These calculated values have been blurred a little, so none is exact.

The approximate r2SCAN functional places the (0/−) defect level above the top of the valence band for a complex of a substitutional boron impurity at the silicon site and a substitutional gallium impurity at the silicon site in 4H-silicon carbide at about 0.4 eV.
Q: What is the approximate r2SCAN dopant energy in bulk In$_{0.5}$Al$_{0.5}$As relative to bulk InP for Fe_Al or Fe_In at the In$_{0.5}$Al$_{0.5}$As/InP(001) interface (areal density 1.43 × 10¹⁴ cm⁻²)? A: about 0.10 eV.
For HfTi on amorphous ZrO2 (remark: a learned potential made the glass), approximate r2SCAN gives the work of separation with slabs frozen at the interface geometry as about 4.4 J m-2.
Density functional theory with approximate r2SCAN puts the per-defect segregation energy for a Σ3(111) boundary in rhodium containing an interstitial sulfur impurity at site 1 at -0.5 eV.
With exchange and correlation described by approximate PBE0, the complex binding energy ($\mathrm{In_{Hf}}^{-}$ + $\mathrm{S_{O}}^{2+}$ ⇌ ($\mathrm{In_{Hf}}$-$\mathrm{S_{O}}$)$^{+}$, energy released on pairing) for In on Hf's site next to S on O's site in monoclinic HfO2 (P21/c) (remark: a level of In_Hf–S_O may be missing) is about 1.01 eV.
For the band offset VBM(SiC) − VBM(Ba$_{4}$Ta$_{2}$O$_{9}$) of 4H SiC (0001)A grown on hexagonal Ba$_{4}$Ta$_{2}$O$_{9}$ (0001), approximate r2SCAN+rVV10 with HSE06 band edges yields about 2.41 eV.
Based on approximate HSE06, the band offset shift (Al$_{0.5}$Ga$_{0.5}$As − GaAs) for interstitial Cl at the Al$_{0.5}$Ga$_{0.5}$As/GaAs(001) interface (areal density 1.56 × 10¹⁴ cm⁻²) is estimated at 0.1 eV.
Turning to monolayer ZrSe$_{2}$ stacked on monolayer Mo$_{x}$W$_{1-x}$Te$_{2}$ (x = 0.75) (remark: unreliable, as it has next to no gap), the approximate r2SCAN+rVV10 with HSE06 band edges band offset CBM(ZrSe$_{2}$) − CBM(Mo$_{0.75}$W$_{0.25}$Te$_{2}$) amounts to about -0.73 eV.
With exchange and correlation described by approximate r2SCAN, the E$_{seg}$ at the most stable site for La in Mo at 900 K is -2.71 eV.
The approximate r2SCAN value of the work of separation with slabs frozen at the interface geometry for a-Al$_{2}$O$_{3}$ covered by crystalline NbRh, with 2 interfacial O atoms per nm² (remark: a learned potential made the glass) is 3.11 J m-2.
For the (3+/+) defect level above the top of the valence band for a complex of a substitutional hafnium impurity at the gallium site and a substitutional sulfur impurity at the oxygen site in beta-gallia, the approximate PBE0 value is about 1.7 eV.
